compound, symmetry, system, functional, surface energy σ [J m⁻²]
V7W2Mo2, C2/m, (51-1) surface, ML-DFT (r2SCAN), 2.92
CrFeAl4, P4/mmm, (100) surface, ML-DFT (r2SCAN), 1.83